A fitted model's guesses for known or invented materials.

At the ML-HSE level, Mn3Ti3Se8 (R-3m) shows a predicted bandgap energy of 0.1 eV.
At the ML-HSE level, Br on S's site in Cu2HgSnS4 (I-42m) (remark: further charges may be stable) shows a (+1/0) defect level above the top of the valence band of 0.7 eV.
According to ML-HSE, interstitial hydrogen in La2Ta3O8S2 (#58) (remark: further charges may be stable) has a (+1/0) defect level above the top of the valence band of 0.7 eV.
At the ML-PBEsol + spin-orbit coupling level, Ta4NbCo4B10 (#166) shows an electrical resistivity at 300 K of 36 μΩ-cm.